Machine-learning estimates, not calculations

Formula, Space group, System, Functional, Result
garnet Y3Al5O12, Ia-3d, "S_i diffusion, q = 0", ML-predicted r²SCAN, migration barrier 0.85 eV
m-ZrO2, -, Hf–Na complex (Hf_Zr–Na_i), estimated HSE06, "Eb (neutral defects, energy released on pairing) 0.03 eV"
monoclinic HfO2, P21/c, In–Nb complex (In_Hf–Nb_Hf), ML-HSE06, "Eb (In_Hf¹⁻ + Nb_Hf¹⁺ -> (In_Hf-Nb_Hf)⁰, energy released on pairing) 0.34 eV"
tetragonal SrTiO3, I4/mcm, Ba on Sr's site next to Be on Sr's site, ML-HSE06, "Eb (EF at midgap, energy released on pairing) 0.02 eV"